Formula, Symmetry, Case, Method, Migration barrier [eV]
Ga4SiC4, "P6_3mc, No. 186", "gallium vacancy (V_{Ga}) diffusion, ion charge: 3, path: the easiest", ML-HSE06 on a learned potential's paths, 1.32
Zr5Ge3O16, "P-4, No. 81", "interstitial zirconium (Zr_{i}) diffusion, ion charge: 2, path: the easiest", ML-r²SCAN on a learned potential's paths, 2.77
TbVO4, I41/a, "Tb migration by the vacancy mechanism, charge: 3, path: the easiest", ML-HSE06 on a learned potential's paths, 2.91
SrPdSn3, "Cmcm, No. 63", "tin vacancy (V_{Sn}) diffusion, path: the easiest", ML-r²SCAN on a learned potential's paths, 0.45
LaYO3, Pnma, "O migration by the vacancy mechanism, charge: -2, path: the easiest", ML-r²SCAN on a learned potential's paths, 0.48
CeAg3F7, "Cm, No. 8", "silver vacancy (V_{Ag}) diffusion, ion charge: 2, path: the easiest", ML-r²SCAN on a learned potential's paths, 0.25
LiSrMgGaS4, "I-4, No. 82", "interstitial strontium (Sr_{i}) diffusion, ion charge: 1, path: the easiest", ML-r²SCAN on a learned potential's paths, 0.84
Ag5BiSe4, Immm, "Se migration by the interstitial mechanism, charge: 2, path: the easiest", ML-HSE06 on a learned potential's paths, 0.37
MgSnAs2, "I-42d, No. 122", "interstitial magnesium (Mg_{i}) diffusion, ion charge: 2, path: the easiest", ML-HSE06 on a learned potential's paths, 0.72
VLaB, "Cmcm, No. 63", "boron vacancy (Vac_{B}) diffusion, path: the easiest", ML-r²SCAN on a learned potential's paths, 1.66
Lu2PoO2, "I4/mmm, No. 139", "oxygen vacancy (V_{O}) diffusion, ion charge: -2, path: the easiest", ML-HSE06 on a learned potential's paths, 1.01
MnS, "Fm-3m, No. 225", "sulfur vacancy (V_{S}) diffusion, ion charge: -2, path: the easiest", ML-HSE06 on a learned potential's paths, 1.52
Gd2GeO5, "P2_1/c, No. 14", "gadolinium vacancy (V_{Gd}) diffusion, ion charge: 3, path: the easiest", ML-HSE06 on a learned potential's paths, 2.16
Li8YZr2In7Se12O8, "C2/c, No. 15", "selenium vacancy (V_{Se}) diffusion, ion charge: -2, path: the easiest", ML-HSE06 on a learned potential's paths, 1.00
CsCd5Cl11, "C2/m, No. 12", "chlorine vacancy (V_{Cl}) diffusion, ion charge: -1, path: the easiest", ML-HSE06 on a learned potential's paths, 0.65
Sc6TeO12, R-3, "Sc migration by the vacancy mechanism, charge: 3, path: the easiest", ML-r²SCAN on a learned potential's paths, 2.47
LaBiSb, "Cmce, No. 64", "interstitial lanthanum (La_{i}) diffusion, path: the easiest", ML-r²SCAN+rVV10 on a learned potential's paths, 0.61
Cu2CdSiS4, Pmn21, "Cu migration by the vacancy mechanism, charge: 1, path: the easiest", ML-r²SCAN on a learned potential's paths, 0.89
Ba2SrO3, "P-3m1, No. 164", "oxygen vacancy (V_{O}) diffusion, ion charge: -2, path: the easiest", ML-HSE06 on a learned potential's paths, 0.84
MgZn7S8, "F-43m, No. 216", "interstitial zinc (Zn_{i}) diffusion, ion charge: 2, path: the easiest", ML-r²SCAN on a learned potential's paths, 0.75
Si3N4, "P-6, No. 174", "interstitial nitrogen (N_{i}) diffusion, ion charge: 2, path: the easiest", ML-r²SCAN on a learned potential's paths, 1.36
CaIr2P, Cc, "Ir migration by the interstitial mechanism, path: the easiest", ML-r²SCAN on a learned potential's paths, 0.88
C15H11NO2, P-1, "O migration by the vacancy mechanism, charge: -2, path: the easiest", ML-r²SCAN on a learned potential's paths, 1.15
Ruddlesden-Popper Ca2MnO4, "I4_1/acd, No. 142", "interstitial oxygen (O_{i}) diffusion, path: the easiest", ML-r²SCAN+U on a learned potential's paths, 0.91